Estimates for ideal, clean interfaces

Q: What does ML-predicted r2SCAN+rVV10 give for tetragonal Zr₅Te₄(100) deposited on monoclinic Ir₄Si₅(001)?
A: The work of separation is 1.4 J/m².

Q: What does ML-predicted r2SCAN+rVV10 give for orthorhombic ZrPtGe(001) deposited on tetragonal W₂B(001)?
A: The work of separation is 4.4 J/m².

Task: estimate the ML-predicted r2SCAN+rVV10 result for cubic CsPbCl₃(100) deposited on cubic Na₂S(111).
Answer: work of separation 0.5 J/m²

Q: What does ML-predicted r2SCAN+rVV10 give for cubic TiW(100) [bcc (100)] deposited on rhombohedral Ca₂AsI(101̄4) (remark: this method failed a lab check: work of separation)?
A: The work of separation is 1.3 J/m².

Task: estimate the ML-predicted r2SCAN+rVV10 result for MgCu2-type ScNi₂(111) deposited on body-centered cubic Ta(111).
Answer: work of separation 5.5 J/m²

Q: What does ML-predicted r2SCAN+rVV10 give for Im-3m Nb(110) on I-42m Ag2BaGeS4(001) (remark: this method failed a lab check: work of separation)?
A: The work of separation is 2.5 J/m².

Task: estimate the ML-predicted r2SCAN+rVV10 result for monoclinic Sr₂Ru₃O₁₀(100) deposited on hexagonal HfB₂(0001).
Answer: work of separation 5.7 J/m²

Q: What does ML-predicted r2SCAN+rVV10 give for hexagonal YGa₂(0001) deposited on fcc Cu(100)?
A: The work of separation is 2.5 J/m².

Task: estimate the ML-predicted r2SCAN+rVV10 result for trigonal Ta₂C(0001) deposited on CsCl-type TiTc(100).
Answer: work of separation 5.6 J/m²

Q: What does ML-predicted r2SCAN+rVV10 give for TiO₂(100) [P4₂/mnm] deposited on trigonal HfSe₂(0001)?
A: The work of separation is 0.2 J/m².

Task: estimate the ML-predicted r2SCAN+rVV10 result for C49 HfGe₂(001) deposited on α-BaCu₂Se₂(001) (remark: this method failed a lab check: work of separation).
Answer: work of separation 1.8 J/m²

Task: estimate the ML-predicted r2SCAN+rVV10 result for L12 TmIn₃(110) deposited on cubic Laves phase LuIr₂(111).
Answer: work of separation 3.3 J/m²